Estimated by a model fitted to DFT

CuAl(001) on top of ScSb(100)
functional: surrogate r2SCAN+rVV10
work of separation: 1.98 J/m²

Be(0001) on CaTiO3(100) (orthorhombic perovskite structure)
functional: surrogate r2SCAN+rVV10
remark: this method failed a lab check: a work of adhesion's change between two substrates
work of separation: 1.06 J/m²

Mg(0001) on Mo2C(101) (ζ-Fe2N structure)
functional: surrogate r2SCAN+rVV10
remark: this method has passed no lab check, and failed one on pairs that react
work of separation: 2.63 J/m²

Pm-3m Ni3Si(100) on Fd-3m Si(100)
functional: surrogate r2SCAN+rVV10
remark: this method failed a lab check: work of separation
work of separation: 3.89 J/m²

Ti5Al2C3(0001) on top of Pt3Ge(211)
functional: surrogate r2SCAN+rVV10
work of separation: 5.08 J/m²

Fm-3m Rh(111) on Fm-3m Pd(110)
functional: surrogate r2SCAN+rVV10
work of separation: 3.66 J/m²

InSe(0001) [P-6m2] on top of SrGa2Te4(010)
functional: surrogate r2SCAN+rVV10
work of separation: 0.27 J/m²

Pnma YF3(010) on P21/c As2Se3(010)
functional: surrogate r2SCAN+rVV10
work of separation: 0.26 J/m²

wurtzite CuI(11-20) on top of CuAlTe2(110)
functional: surrogate r2SCAN+rVV10
work of separation: 0.19 J/m²

Ni3C(01-12) on top of MgTe(10-10)
functional: surrogate r2SCAN+rVV10
remark: this method failed a lab check: work of separation
work of separation: 1.81 J/m²

HfTe2(0001) on top of BaCO3(100)
functional: surrogate r2SCAN+rVV10
remark: this method failed a lab check: work of separation
work of separation: 0.28 J/m²

SnO2(100) on top of PbS(100)
functional: surrogate r2SCAN+rVV10
work of separation: 0.43 J/m²

AgMg(110)/Al2O3(100) (β-gallia type) interface
functional: surrogate r2SCAN+rVV10
remark: this method failed a lab check: a work of adhesion's change between two substrates
work of separation: 0.54 J/m²

Sc2O3(100) on top of CaO(100)
functional: surrogate r2SCAN+rVV10
work of separation: 1.27 J/m²

PdGa(100) on top of Nb4N5(001)
functional: surrogate r2SCAN+rVV10
work of separation: 1.69 J/m²

ScAuSn(110) on top of Na2HgO2(110)
functional: surrogate r2SCAN+rVV10
work of separation: 1.65 J/m²